compound  space group  system  method  remark  result
amorphous Si₀.₈₅B₀.₁₁Al₀.₀₄O₀.₉₆N₀.₆₄  -  -  ML-r²SCAN+rVV10  a learned potential made the glass  E_form -2.07 eV per atom
Ba₂Ni₂O₂SeTe  P3m1  Mn_Ni  ML-r²SCAN with HSE06 band edges  further charges may be stable  (+/0) level relative to the valence band maximum 0.73 eV
CdMnTe₂  P-4m2  (112) slab  an ML model of the study of adsorption in HSE06+D4 (starting from r²SCAN's structures)  -  energy change on sulfur adsorption using the HSE06 hybrid functional with Grimme's D4 dispersion 0.39 eV
BiCuS₂(100) (Pnma)/Al₂O₃(100) (C2/m) interface  -  -  ML-r²SCAN+rVV10 with HSE06 band edges  -  valence band lineup (BiCuS₂ measured from Al₂O₃) 3.02 eV
ordered BaIn₀.₅Ga₃.₅  P-4m2  -  ML-r²SCAN  -  bulk modulus 52 GPa
crystalline HfN/HfO₂  -  -  ML-r²SCAN  a learned potential made the glass; this method failed a lab check  gate electrode EWF 3.55 eV
PbS(111) (Fm-3m)/Ta₃N₅(110) (Cmcm) interface  -  -  ML-r²SCAN+rVV10 with HSE06 band edges  -  valence band lineup (PbS measured from Ta₃N₅) 1.44 eV
TlGd(CO3)2  C2/c  at 300 K  ML-r²SCAN  -  lattice thermal conductivity without isotope scattering 1.09 W/(m K)
interface of In₀.₈₁₂₅Al₀.₁₈₇₅As with Al₀.₁₂₅Ga₀.₈₇₅Sb (substrate: In₀.₃₇₅Ga₀.₆₂₅As(001))  -  -  ML-HSE06 + spin-orbit coupling  this method failed a lab check  conduction band lineup (Al₀.₁₂₅Ga₀.₈₇₅Sb measured from In₀.₈₁₂₅Al₀.₁₈₇₅As) 0.73 eV
BaRh₂Pr₃  Amm2  -  ML-r²SCAN  -  formation energy -0.48 eV per atom
amorphous Se₄₄S₃₃Ge₂₃  -  -  ML-r²SCAN+rVV10  a learned potential made the glass  density 3.45 g/cm3
SnAl  P2₁3  -  ML-r²SCAN  -  ħω_p (r²SCAN) 5.70 eV
Rb₂HfI₆  Fm-3m  -  ML-HSE06  -  predicted bandgap 2.88 eV
Ge4SeS3  P-1  interstitial Se, in the growth that favours it most  ML-r²SCAN+rVV10 with HSE06 band edges  further charges may be stable  defect formation energy at mid-gap 2.13 eV
Nb₄FeGe  P4/mcc  (101) slab  ML-r²SCAN  -  electron work function 4.02 eV
amorphous Se₄₂Sb₂₁Si₂₀Te₁₇  -  -  ML-r²SCAN  a learned potential made the glass  static relative permittivity 13.4
Pt(001) on GeO2(100) (rutile structure)  -  -  ML-r²SCAN+rVV10  this method failed a lab check  work of separation 0.64 J m⁻²
TeRuBeH₂  P6₃/mmc  -  ML-r²SCAN  -  shear modulus 36.2 GPa
MoSF3  C2/c  -  ML-r²SCAN+U+rVV10  -  formation energy -2.04 eV per atom
NaBa₃VO₆  Ia-3d  -  ML-r²SCAN  -  formation energy -2.72 eV per atom
Lu₂ZnO₄  Pmn2₁  V_O  ML-DD-RSH-CAM  further charges may be stable  (+/0) level relative to the valence band maximum 4.29 eV
SrMg6Zn2  P4/mmm  -  ML-r²SCAN  -  formation energy -0.09 eV per atom
BaTbAgSe₃  Cmcm  silver diffusion via vacancies, ion charge: 1, path: the easiest  ML-HSE06 on a learned potential's paths  -  diffusion energy barrier 1.47 eV
Tm₄Ti₃Zn₃Cu₆S₁₈  Pm  Hᵢ, in the growth that favours it most  ML-r²SCAN+rVV10 with HSE06 band edges  further charges may be stable  defect formation energy at mid-gap 1.21 eV